Surrogate-model predictions

TaO2(100) (P42/mnm) deposited on InTe(111) (Fm-3m)
functional: estimated r2SCAN+rVV10
work of separation W_sep: 0.4 J/m2

WO3(001) (P4/nmm) deposited on CuCl(100) (F-43m)
functional: estimated r2SCAN+rVV10
work of separation W_sep: 0.9 J/m2

MgPd(100) (Pm-3m) deposited on Cu2ZnSnSe4(100) (I-4)
functional: estimated r2SCAN+rVV10
remark: this method failed a lab check: work of separation
work of separation W_sep: 1.7 J/m2

I4/mmm ZrH2(101) on Fm-3m ScS(100)
functional: estimated r2SCAN+rVV10
work of separation W_sep: 1 J/m2